| compound | space group | case | functional | remark | result |
|---|---|---|---|---|---|
| NdY9Ga2B2N14 | P-1 | - | ML-r2SCAN | - | electronic permittivity by r2SCAN 6.93 |
| a-SiAlScOxNy (Si:Al:Sc = 67:27:6, O:N = 67:33) | - | - | ML-r2SCAN | a learned potential made the glass | formation energy -2.31 eV/atom |
| HfO₂ with a largely disordered BeMo overlayer, interfacial oxygen 4.5 nm⁻² | - | - | ML-r2SCAN | a learned potential made the glass; this method failed a lab check | effective work function 4.18 eV |
| B2Al | I4/mmm | - | ML-r2SCAN | - | plasma frequency 8.45 eV |
| Sr2Mg3O5 | Cmcm | - | ML-r2SCAN | - | electronic permittivity by r2SCAN 3.31 |
| Ir | Fm-3m | dilute Ti solute | ML-r2SCAN | - | heat of solution from its element -2.86 eV |
| K2WO(O2)F4 | Cmc21 | - | ML-HSE06 | - | estimated band gap 4.90 eV |
| Sr₃P₂O₈(0001) (R3̄m)/ThS₂(100) (Pnma) heterojunction | - | - | ML-r2SCAN+rVV10 with HSE06 band edges | - | valence offset (film less substrate) 0.64 eV |